Properties predicted by machine learning for real and hypothetical materials (not calculations):

* P7SbO20 [P4/n, #85]: ML-r2SCAN+rVV10 (remark: without LO-TO splitting) highest-frequency Γ mode without LO–TO splitting 1417 1/cm
* MnSi2Sb3Pd18 [P4/mmm, #123]: ML-DFT (r2SCAN) estimated band gap 0.0 eV